RhPt4S8 (P63/mmc); ML-r2SCAN; Im ε_inter at ħω = 1.5 eV 12.4
rock salt-structured LiF(001) with a Cu(111) overlayer; ML-r2SCAN+rVV10 (remark: this method failed a lab check); equilibrium contact angle 143 deg
Ca(PF6)F (P-1); ML-r2SCAN shifted to the HSE06 gap; real part of the complex refractive index at 589 nm 1.41
intermetallic La3IrGa3Sn2 (P-62m); ML-r2SCAN; solar absorptance of an opaque sample 47.5 %